Estimated by a model fitted to DFT

## pyrochlore Bi2Ru2O7(100) covered by marcasite-type CuSe2(010)
estimated r2SCAN+rVV10 results
work per unit area to separate the interface into two free surfaces: 0.74 J/m^2

## monoclinic MgGeO3(110) covered by hexagonal LiPd(10-11)
estimated r2SCAN+rVV10 results
remark: this method failed a lab check: work of separation
work per unit area to separate the interface into two free surfaces: 1.27 J/m^2

## cubic Sr3SnO(100) covered by fcc Ag(110)
estimated r2SCAN+rVV10 results
work per unit area to separate the interface into two free surfaces: 1.62 J/m^2

## cubic Ir(111) covered by hexagonal NbB2(11-20)
estimated r2SCAN+rVV10 results
work per unit area to separate the interface into two free surfaces: 4.65 J/m^2

## R-3 CaPtF6(01-12) on Pca21 ZrO2(210)
estimated r2SCAN+rVV10 results
work per unit area to separate the interface into two free surfaces: 1.03 J/m^2

## Pm-3n Cr3Si(110) on Cmcm HfGe2(010)
estimated r2SCAN+rVV10 results
work per unit area to separate the interface into two free surfaces: 4.32 J/m^2

## Sn(100)/rock salt-structured NbN(110) stack
estimated r2SCAN+rVV10 results
remark: this method has passed no lab check, and failed one on pairs that react
reversible work per unit area to separate the interface into two free surfaces: 2.25 J/m^2

## Ca(111)/monazite-structured LaPO4(010) stack
estimated r2SCAN+rVV10 results
remark: this method failed a lab check: a work of adhesion's change between two substrates
reversible work per unit area to separate the interface into two free surfaces: 0.79 J/m^2

## Pm-3m VIr3(100) on Pbcn Rh2O3(100)
estimated r2SCAN+rVV10 results
remark: this method failed a lab check: work of separation
work per unit area to separate the interface into two free surfaces: 4.33 J/m^2

## P4/mmm NbIr(101) on C2/m TaTe2(20-1)
estimated r2SCAN+rVV10 results
work per unit area to separate the interface into two free surfaces: 1.49 J/m^2

## hexagonal SrPd5(10-10) covered by cubic Cu3Au(100)
estimated r2SCAN+rVV10 results
work per unit area to separate the interface into two free surfaces: 3.42 J/m^2

## Sn(100)/O-terminated delafossite-structured PdCoO2(0001) stack
estimated r2SCAN+rVV10 results
remark: this method has passed no lab check, and failed one on pairs that react
reversible work per unit area to separate the interface into two free surfaces: 2.57 J/m^2

## P63mc MoN(11-20) on R-3m Ba3V2O8(0001)
estimated r2SCAN+rVV10 results
remark: this method failed a lab check: work of separation
work per unit area to separate the interface into two free surfaces: 1.23 J/m^2

## tetragonal MgSiAs2(101) covered by cubic TiC(100)
estimated r2SCAN+rVV10 results
remark: this method failed a lab check: work of separation
work per unit area to separate the interface into two free surfaces: 0.98 J/m^2

## Pnma ScAlO3(001) on P21/m ZrSe3(001)
estimated r2SCAN+rVV10 results
work per unit area to separate the interface into two free surfaces: 0.43 J/m^2

## cubic LaTe(100) covered by antiperovskite Ti3InN(100)
estimated r2SCAN+rVV10 results
work per unit area to separate the interface into two free surfaces: 1.31 J/m^2

## cubic CoSi2(111) covered by trigonal Ta2C(01-11)
estimated r2SCAN+rVV10 results
work per unit area to separate the interface into two free surfaces: 3.41 J/m^2

## Pmn21 WTe2(001) on Fm-3m Co2MnSn(111)
estimated r2SCAN+rVV10 results
work per unit area to separate the interface into two free surfaces: 1.57 J/m^2

## monoclinic As2S3(010) covered by α-Ge3N4(10-10)
estimated r2SCAN+rVV10 results
work per unit area to separate the interface into two free surfaces: 0.91 J/m^2

## orthorhombic ScSi(111) covered by B2 ErMg(100)
estimated r2SCAN+rVV10 results
work per unit area to separate the interface into two free surfaces: 2.3 J/m^2

## tetragonal CoSn2(101) covered by cubic Mo3Ga(110)
estimated r2SCAN+rVV10 results
work per unit area to separate the interface into two free surfaces: 3.28 J/m^2

## monoclinic AlWO4(20-1) covered by trirutile MgSb2O6(101)
estimated r2SCAN+rVV10 results
work per unit area to separate the interface into two free surfaces: 0.57 J/m^2

## Fd-3m Pd13Te3(111) on P-3m1 CaCd2As2(0001)
estimated r2SCAN+rVV10 results
remark: this method failed a lab check: work of separation
work per unit area to separate the interface into two free surfaces: 2.13 J/m^2

## NaTl-type LiGa(100) covered by cubic RuAl(110)
estimated r2SCAN+rVV10 results
work per unit area to separate the interface into two free surfaces: 2.64 J/m^2